Estimates, from a fitted model

For each compound: ML-estimated band-gap energy [electron-volts]; ML-estimated coefficient of linear thermal expansion [ppm/K]
GeS₄SrZn = 3.44 13.0
BaSe0.8S0.2 = 3.34 14.1
PrCrS₂.₆O₀.₄ = 1.13 11.2
Cs₂Al₆Ge₃Te₁₄ = 1.49 17.4
TiBr₂.₈Cl₀.₂ = 1.61 28.2
W₂SeO₃ = 1.29 5.8
NaBi3S5 = 0.92 19.6
Cs3VTe4 = 1.39 31.0